| compound | symmetry | method | remark | result |
|---|---|---|---|---|
| film of NiAs on 4H-SiC(000-1) | - | ML-r2SCAN with HSE06 band edges | this method failed a lab check | φ_Bn 1.4 eV |
| SmV2Bi4H3Ru3O17 | P-1, No. 2 | ML-DFT (r2SCAN) | - | effective mass (holes) 5 m_e |